interface of InAs with In₀.₂₅Al₀.₇₅As₀.₈₁₂₅P₀.₁₈₇₅ grown on GaP(001) / ML-HSE06 with spin–orbit coupling (remark: this method failed a lab check) / hole barrier from InAs into In₀.₂₅Al₀.₇₅As₀.₈₁₂₅P₀.₁₈₇₅: 0.8 eV
Mo₈Si₁₅ (I4/mmm), (Si_Mo + Mo_Si) defect complex, charge: 0 / ML-r²SCAN / close anti-site pair energy: 4.3 eV
amorphous Ga₂Te₃ / ML-HSE (remark: a learned potential made the glass) / predicted bandgap without tail states: 1.7 eV
(011̄2)-oriented Ce₂CsTeS₂ surface (P3̄m1) / ML-r²SCAN / surface energy per unit area: 0.4 J m-2
amorphous SiO2/HfO2 with an oxide layer of 75% Cs and 25% Nb / ML-r²SCAN (remark: a learned potential made the glass; this method failed a lab check; the HfO2 is largely crystalline) / shift in threshold voltage: -1.73 V
amorphous Si77Ge13B10 oxide / ML-r²SCAN+rVV10 (remark: a learned potential made the glass) / elastic modulus: 58 GPa
Ga₄Zr₂O₉HF₃ (Pc) / an ML model of an optimally tuned hybrid with spin-orbit coupling / predicted band-gap energy: 6.7 eV
amorphous hafnium titanium tantalum oxide (Hf₀.₇₁Ti₀.₁₆Ta₀.₁₃O₂.₀₆₅) / ML-r²SCAN (remark: a learned potential made the glass) / dielectric constant κ (static): 20